Machine-learning estimates, not calculations

{"formula": "rhombohedral LiPb(10-11) deposited on monoclinic NbTe2(20-1)", "xc": "ML-predicted r2SCAN+rVV10", "ideal work of separation [J/m²]": 1.03}
{"formula": "Fd-3m Ge(111) on P-3m1 CaZn2P2(0001)", "xc": "ML-predicted r2SCAN+rVV10", "ideal work of separation [J/m²]": 1.33}
{"formula": "orthorhombic ZrSi2(010) deposited on tetragonal HfH2(112)", "xc": "ML-predicted r2SCAN+rVV10", "ideal work of separation [J/m²]": 2.89}
{"formula": "hexagonal BaAg5(0001) deposited on hexagonal ThNi2(10-11)", "xc": "ML-predicted r2SCAN+rVV10", "ideal work of separation [J/m²]": 2.08}
{"formula": "F-43m InSb(100) on P4/nmm PrOCl(001)", "xc": "ML-predicted r2SCAN+rVV10", "ideal work of separation [J/m²]": 0.21}
{"formula": "cubic LaPd3(100) deposited on cubic MgS(100)", "xc": "ML-predicted r2SCAN+rVV10", "remark": "this method failed a lab check: work of separation", "ideal work of separation [J/m²]": 1.16}
{"formula": "P63/mmc Zr(10-10) on Fm-3m PbF2(111)", "xc": "ML-predicted r2SCAN+rVV10", "remark": "this method failed a lab check: work of separation", "ideal work of separation [J/m²]": 2.46}
{"formula": "hexagonal Hf3Al3C5(0001) deposited on tetragonal CuAl2(110)", "xc": "ML-predicted r2SCAN+rVV10", "ideal work of separation [J/m²]": 2.62}
{"formula": "interface between Al(111) and SrMoO4(001)", "xc": "ML-predicted r2SCAN+rVV10", "remark": "this method failed a lab check: a work of adhesion's change between two substrates", "ideal work of separation [J/m²]": 0.73}
{"formula": "hexagonal Hf(10-10) deposited on tetragonal Mn2Au(103)", "xc": "ML-predicted r2SCAN+rVV10", "ideal work of separation [J/m²]": 3.38}
{"formula": "cubic CdS(110) deposited on orthorhombic Sr3Sn2O7(100)", "xc": "ML-predicted r2SCAN+rVV10", "ideal work of separation [J/m²]": 0.61}
{"formula": "P63/mmc TaS2(0001) on I-42d CdSnAs2(110)", "xc": "ML-predicted r2SCAN+rVV10", "remark": "this method failed a lab check: work of separation", "ideal work of separation [J/m²]": 0.38}
{"formula": "monoclinic Nb2Se3(10-1) deposited on hexagonal CdS(11-20)", "xc": "ML-predicted r2SCAN+rVV10", "remark": "this method failed a lab check: work of separation", "ideal work of separation [J/m²]": 0.36}
{"formula": "cubic PaIr3(100) deposited on cubic LuS(100)", "xc": "ML-predicted r2SCAN+rVV10", "ideal work of separation [J/m²]": 3.16}
{"formula": "TaN(10-10) [P-6m2] deposited on tetragonal Pr2O2Te(101)", "xc": "ML-predicted r2SCAN+rVV10", "remark": "this method failed a lab check: work of separation", "ideal work of separation [J/m²]": 0.89}
{"formula": "cubic ZrW2(100) deposited on cubic ZrC(100)", "xc": "ML-predicted r2SCAN+rVV10", "ideal work of separation [J/m²]": 3.25}
{"formula": "orthorhombic Nb2C(100) deposited on rhombohedral RbDyS2(10-11)", "xc": "ML-predicted r2SCAN+rVV10", "remark": "this method failed a lab check: work of separation", "ideal work of separation [J/m²]": 1.73}
{"formula": "hexagonal Hf(10-10) deposited on rhombohedral RbHoS2(10-14)", "xc": "ML-predicted r2SCAN+rVV10", "remark": "this method failed a lab check: work of separation", "ideal work of separation [J/m²]": 1.54}
{"formula": "cubic ZrMo2(110) deposited on tetragonal W2B(101)", "xc": "ML-predicted r2SCAN+rVV10", "ideal work of separation [J/m²]": 6.36}
{"formula": "rhombohedral Ni3S2(10-11) deposited on hexagonal Sc5Ge3(0001)", "xc": "ML-predicted r2SCAN+rVV10", "ideal work of separation [J/m²]": 2.92}
{"formula": "hexagonal Ti2GaC(0001) deposited on orthorhombic Fe3C(010)", "xc": "ML-predicted r2SCAN+rVV10", "ideal work of separation [J/m²]": 4.6}
{"formula": "interface between Ga(010) and LaInO3(001)", "xc": "ML-predicted r2SCAN+rVV10", "remark": "this method failed a lab check: a work of adhesion's change between two substrates", "ideal work of separation [J/m²]": 1.41}
{"formula": "P6/mmm TaB2(10-12) on I-42d AgInS2(101)", "xc": "ML-predicted r2SCAN+rVV10", "remark": "this method failed a lab check: work of separation", "ideal work of separation [J/m²]": 2.6}
{"formula": "orthorhombic NiB(110) deposited on cubic ScS(100)", "xc": "ML-predicted r2SCAN+rVV10", "ideal work of separation [J/m²]": 2.11}
{"formula": "cubic CuAu3(110) deposited on tetragonal NbPd3(001)", "xc": "ML-predicted r2SCAN+rVV10", "ideal work of separation [J/m²]": 3.75}
{"formula": "tetragonal TaNi2(001) deposited on tetragonal InBi(001)", "xc": "ML-predicted r2SCAN+rVV10", "ideal work of separation [J/m²]": 2.35}
{"formula": "P213 FeSi(110) on Pnnm In4Te3(010)", "xc": "ML-predicted r2SCAN+rVV10", "ideal work of separation [J/m²]": 1.21}
{"formula": "I-42d MgGeP2(001) on Pnma CaZrO3(010)", "xc": "ML-predicted r2SCAN+rVV10", "ideal work of separation [J/m²]": 1.23}
{"formula": "P21/m HfS3(001) on Fm-3m Rb2SnCl6(110)", "xc": "ML-predicted r2SCAN+rVV10", "ideal work of separation [J/m²]": 0.18}
{"formula": "hexagonal Re(10-11) deposited on tetragonal NbGa3(001)", "xc": "ML-predicted r2SCAN+rVV10", "ideal work of separation [J/m²]": 4.8}
{"formula": "interface between Ga(010) and NiGe(011)", "xc": "ML-predicted r2SCAN+rVV10", "remark": "this method has passed no lab check, and failed one on pairs that react", "ideal work of separation [J/m²]": 2.03}
{"formula": "tetragonal CuGaS2(110) deposited on cubic ScAuSn(110)", "xc": "ML-predicted r2SCAN+rVV10", "ideal work of separation [J/m²]": 1.29}